These calculated values have been blurred a little, so none is exact

{"formula": "ferroelectric orthorhombic hafnium oxide", "case": "N–vacancy defect pair (N(O)–Va(O))", "xc": "approximate hybrid DFT (HSE06)", "remark": "a level of N_O–v_O may be missing", "pairing energy (neutral defects, > 0 is attractive) [eV]": 2.9}
{"formula": "cuprite cuprous oxide", "case": "vacancy–vacancy defect pair (Va(Cu)–Va(O))", "xc": "approximate hybrid DFT (HSE06)", "pairing energy (Fermi level in the middle of the gap, > 0 is attractive) [eV]": -0.2}
{"formula": "zinc-blende gallium phosphide", "sg": "F-43m, #216", "case": "Cd–Cd defect pair (Cd(Ga)–Cd(Ga))", "xc": "approximate hybrid DFT (HSE06)", "pairing energy (Fermi level at the valence band maximum, > 0 is attractive) [eV]": 0.18}
{"formula": "baddeleyite (zirconia)", "case": "C–Ti defect pair (C(O)–Ti(Zr))", "xc": "approximate hybrid DFT (HSE06)", "remark": "the host may rearrange around C_O(+4)", "pairing energy (C(O)^4+ + Ti(Zr)^0 -> (C(O)–Ti(Zr))^4+, > 0 is attractive) [eV]": 0.64}